Surrogate-model predictions

Q: What does ML-predicted r2SCAN+rVV10 give for hexagonal molybdenum mononitride (10-10) deposited on cubic Laves phase NdPt2(100)?
A: The W_sep is 3.4 J/m².

Task: estimate the ML-predicted r2SCAN+rVV10 result for cubic cobalt aluminate (100) deposited on tetragonal copper cadmium tin sulfide (001).
Answer: W_sep 1 J/m²

Task: estimate the ML-predicted r2SCAN+rVV10 result for hexagonal chromium disilicide (10-10) deposited on cubic strontium selenide (100).
Answer: W_sep 1 J/m²

Task: estimate the ML-predicted r2SCAN+rVV10 result for P63/mmc La(0001) on P6/mmm LaCu2(10-10).
Answer: W_sep 2.9 J/m²

Q: What does ML-predicted r2SCAN+rVV10 give for orthorhombic niobium monoboride (001) deposited on tetragonal boron arsenate (100) (remark: this method failed a lab check: work of separation)?
A: The W_sep is 2.5 J/m².

Q: What does ML-predicted r2SCAN+rVV10 give for cubic lead telluride (100) deposited on tetragonal Rb2CaH4(001)?
A: The W_sep is 0.3 J/m².

Q: What does ML-predicted r2SCAN+rVV10 give for tetragonal molybdenum dioxide (101) deposited on hexagonal tungsten mononitride (0001)?
A: The W_sep is 3.7 J/m².

Task: estimate the ML-predicted r2SCAN+rVV10 result for fcc platinum(111) deposited on tetragonal tantalum dioxide (110).
Answer: W_sep 2.3 J/m²